Estimates only: a machine-learned model predicted what each named method would give, and no value below is a calculation or measurement. Some random noise has been added.

The table lists the estimated r²SCAN interfacial segregation energy for Sc5Pb3 on Ge(100) with Ag at an interstitial site at the interface (remark: an idealized interface) as -2.1 eV.
In this work, the segregation energy for a single H interstitial placed at the amorphous Dy0.6Hf0.4O1.7-on-SiGe3(001) interface (remark: an idealized interface; a learned potential made the glass) at the estimated r²SCAN level is -2.6 eV.
Note that the estimated r²SCAN best-site segregation energy (interface minus semiconductor interior) for an interface between ZrGe (FeB type) and Si(100) containing As on a host lattice site (remark: an idealized interface) is -1.54 eV.
In the case of a single Mg atom replacing Si at the interface of SiGe(100) with an overlayer of LaSi (remark: an idealized interface), the segregation energy (negative when the best interface site is more stable than a site inside the semiconductor) from estimated r²SCAN is -1.75 eV.
Evaluating the segregation energy (best interface site versus semiconductor bulk, negative values favour pile-up) for a single Ti interstitial at the Li/Si(100) interface (remark: an idealized interface) with estimated r²SCAN gives about -0.6 eV.
For reference, the estimated r²SCAN best-site segregation energy (interface minus semiconductor interior) for the Re (hcp)/Ge(100) interface with interstitial Cl (remark: an idealized interface) is about -2.9 eV.
The estimated r²SCAN interface segregation energy for one C atom in place of a host Si atom at the buried interface of Rh2Sn-covered Si(111) (remark: an idealized interface) is -0.9 eV.
We report the estimated r²SCAN best-site segregation energy for one B atom in place of a host Si atom at the boundary between Si3Ge(001) and a film of amorphous HfO2 (remark: an idealized interface; a learned potential made the glass) as about -0.7 eV.
Note that the estimated r²SCAN best-site segregation energy (interface minus semiconductor interior) for an interstitial Au atom at the interface of Er on SiGe(100) (remark: an idealized interface) is -3.2 eV.
The interfacial segregation energy (energy at the preferred interface site, taking the semiconductor interior as zero) for an interface between V3Ge and Si(110) containing one N atom in an interstitial position (remark: an idealized interface), according to estimated r²SCAN, is -1.7 eV.
Turning to a substitutional Se atom where TiB (relaxed from COD 9008946) meets Si(110) (remark: an idealized interface), the estimated r²SCAN dopant segregation energy (positive if the dopant prefers the semiconductor interior to every interface site) amounts to -2.4 eV.
Checked the estimated r²SCAN segregation energy (final minus initial energy as the dopant leaves the semiconductor interior for the best interface site) for a single Be atom replacing Ge at the plane of contact between Ir2Si and Ge(100) (remark: an idealized interface) and got -1.1 eV.
For the interface segregation energy (referenced to the dopant inside the semiconductor, negative if the best interface site attracts it) of interstitial Cu at the buried interface of Hf5Si3-covered Si(111) (remark: an idealized interface), estimated r²SCAN yields -1.3 eV.
For Cd on Si(110) with one Al atom in an interstitial position at the interface (remark: an idealized interface), we find the estimated r²SCAN segregation energy per atom (most stable interface position minus a position inside the semiconductor) to be -2.2 eV.
Estimated interface segregation energy for Al at an interstitial site sitting between the W film and the Si(111) surface (remark: an idealized interface) (estimated r²SCAN): -2.60 eV.
This section concerns P occupying one Si site at the interface that Si(110) forms with Nb (remark: an idealized interface), whose segregation energy (negative when the best interface site is more stable than a site inside the semiconductor) in estimated r²SCAN is -1.37 eV.
